Surrogate-model predictions for possibly hypothetical materials (not first-principles results).

a-SiO2/(Gd,Yb)O_x/a-HfO2 (interlayer with Gd:Yb = 50:50 and 10.9×10¹⁴ cations cm⁻²) by ML-DFT-r2SCAN (remark: a learned potential made the glass; this method failed a lab check; the HfO2 is largely crystalline) => V_th shift -0.37 V
SiO2/HfO2 (amorphous, oxide dipole layer with In/Be = 75/25) by ML-DFT-r2SCAN (remark: a learned potential made the glass; this method failed a lab check; the HfO2 is largely crystalline) => V_th shift -0.11 V
SiO2/HfO2 (amorphous, oxide dipole layer with In/Tc = 75/25) by ML-DFT-r2SCAN (remark: a learned potential made the glass; this method failed a lab check; the HfO2 is largely crystalline) => V_th shift -0.16 V
SiO2/HfO2 (amorphous, oxide dipole layer with Ag/Sr = 75/25) by ML-DFT-r2SCAN (remark: a learned potential made the glass; this method failed a lab check; the HfO2 is largely crystalline) => V_th shift -1.06 V
SiO2/HfO2 (amorphous, oxide dipole layer with Tm/Ti = 50/50) by ML-DFT-r2SCAN (remark: a learned potential made the glass; this method failed a lab check; the HfO2 is largely crystalline) => V_th shift -0.10 V
amorphous SiO2/HfO2 with an oxide layer of 75% Zr and 25% La by ML-DFT-r2SCAN (remark: a learned potential made the glass; this method failed a lab check; the HfO2 is largely crystalline) => V_th shift -0.26 V
SiO2/HfO2 (amorphous, oxide dipole layer with Pm/Hg = 75/25) by ML-DFT-r2SCAN (remark: a learned potential made the glass; this method failed a lab check; the HfO2 is largely crystalline) => V_th shift -0.75 V
SiO2/HfO2 (amorphous, oxide dipole layer with Al/P = 50/50) by ML-DFT-r2SCAN (remark: a learned potential made the glass; this method failed a lab check; the HfO2 is largely crystalline) => V_th shift -0.10 V
SiO2/HfO2 (amorphous, oxide dipole layer with B/Na = 75/25) by ML-DFT-r2SCAN (remark: a learned potential made the glass; this method failed a lab check; the HfO2 is largely crystalline) => V_th shift -0.79 V
SiO2/HfO2 (amorphous, oxide dipole layer with Ca/Mo = 50/50) by ML-DFT-r2SCAN (remark: a learned potential made the glass; this method failed a lab check; the HfO2 is largely crystalline) => V_th shift -0.52 V
amorphous SiO2/HfO2 with an oxide layer of 75% B and 25% Dy by ML-DFT-r2SCAN (remark: a learned potential made the glass; this method failed a lab check; the HfO2 is largely crystalline) => V_th shift -0.23 V
amorphous SiO2/HfO2 with an oxide layer of 50% Bi and 50% Rb by ML-DFT-r2SCAN (remark: a learned potential made the glass; this method failed a lab check; the HfO2 is largely crystalline) => V_th shift -1.47 V
amorphous SiO2/HfO2 with an oxide layer of 75% Pr and 25% Sr by ML-DFT-r2SCAN (remark: a learned potential made the glass; this method failed a lab check; the HfO2 is largely crystalline) => V_th shift -0.80 V
SiO2/HfO2 (amorphous, oxide dipole layer with Al/Hg = 75/25) by ML-DFT-r2SCAN (remark: a learned potential made the glass; this method failed a lab check; the HfO2 is largely crystalline) => V_th shift -0.34 V
SiO2/HfO2 (amorphous, oxide dipole layer with Al/Ti = 75/25) by ML-DFT-r2SCAN (remark: a learned potential made the glass; this method failed a lab check; the HfO2 is largely crystalline) => V_th shift 0.17 V
a-SiO2/(Ac,Y)O_x/a-HfO2 (interlayer with Ac:Y = 50:50 and 3.6×10¹⁴ cations cm⁻²) by ML-DFT-r2SCAN (remark: a learned potential made the glass; this method failed a lab check; the HfO2 is largely crystalline) => V_th shift -0.52 V
amorphous SiO2/HfO2 with an oxide layer of 75% Zr and 25% Ga by ML-DFT-r2SCAN (remark: a learned potential made the glass; this method failed a lab check; the HfO2 is largely crystalline) => V_th shift -0.05 V
SiO2/HfO2 (amorphous, oxide dipole layer with Nd/Ba = 75/25) by ML-DFT-r2SCAN (remark: a learned potential made the glass; this method failed a lab check; the HfO2 is largely crystalline) => V_th shift -0.85 V
amorphous SiO2/HfO2 with an oxide layer of 75% Ra and 25% Dy by ML-DFT-r2SCAN (remark: a learned potential made the glass; this method failed a lab check; the HfO2 is largely crystalline) => V_th shift -0.94 V
a-SiO2/a-HfO2 interface with GeO_x interlayer by ML-DFT-r2SCAN (remark: a learned potential made the glass; this method failed a lab check; the HfO2 is largely crystalline) => V_th shift -0.06 V
SiO2/HfO2 (amorphous, oxide dipole layer with Ca/Sm = 75/25) by ML-DFT-r2SCAN (remark: a learned potential made the glass; this method failed a lab check; the HfO2 is largely crystalline) => V_th shift -0.79 V
SiO2/HfO2 (amorphous, oxide dipole layer with Li/Mg = 75/25) by ML-DFT-r2SCAN (remark: a learned potential made the glass; this method failed a lab check; the HfO2 is largely crystalline) => V_th shift -0.75 V
a-SiO2/(Ac,Rb)O_x/a-HfO2 (interlayer with Ac:Rb = 50:50 and 3.6×10¹⁴ cations cm⁻²) by ML-DFT-r2SCAN (remark: a learned potential made the glass; this method failed a lab check; the HfO2 is largely crystalline) => V_th shift -1.34 V
SiO2/HfO2 (amorphous, oxide dipole layer with Li/Ho = 50/50) by ML-DFT-r2SCAN (remark: a learned potential made the glass; this method failed a lab check; the HfO2 is largely crystalline) => V_th shift -0.66 V
SiO2/HfO2 (amorphous, oxide dipole layer with In/Sc = 50/50) by ML-DFT-r2SCAN (remark: a learned potential made the glass; this method failed a lab check; the HfO2 is largely crystalline) => V_th shift -0.12 V
SiO2/HfO2 (amorphous, oxide dipole layer with Ta/V = 75/25) by ML-DFT-r2SCAN (remark: a learned potential made the glass; this method failed a lab check; the HfO2 is largely crystalline) => V_th shift -0.29 V
amorphous SiO2–HfO2 dielectric stack whose yttrium oxide interlayer contains 3.6×10¹⁴ cations per square centimetre by ML-DFT-r2SCAN (remark: a learned potential made the glass; this method failed a lab check; the HfO2 is largely crystalline) => V_th shift -0.39 V
amorphous SiO2/HfO2 with an oxide layer of Bi by ML-DFT-r2SCAN (remark: a learned potential made the glass; this method failed a lab check; the HfO2 is largely crystalline) => V_th shift -0.72 V
SiO2/HfO2 (amorphous, oxide dipole layer with Tm/Sr = 50/50) by ML-DFT-r2SCAN (remark: a learned potential made the glass; this method failed a lab check; the HfO2 is largely crystalline) => V_th shift -0.76 V
SiO2/HfO2 (amorphous, oxide dipole layer with Nb/Nd = 50/50) by ML-DFT-r2SCAN (remark: a learned potential made the glass; this method failed a lab check; the HfO2 is largely crystalline) => V_th shift -0.31 V
SiO2/HfO2 (amorphous, oxide dipole layer with Sr/Sc = 75/25) by ML-DFT-r2SCAN (remark: a learned potential made the glass; this method failed a lab check; the HfO2 is largely crystalline) => V_th shift -0.96 V
SiO2/HfO2 (amorphous, oxide dipole layer with Ge/Zr = 75/25) by ML-DFT-r2SCAN (remark: a learned potential made the glass; this method failed a lab check; the HfO2 is largely crystalline) => V_th shift -0.08 V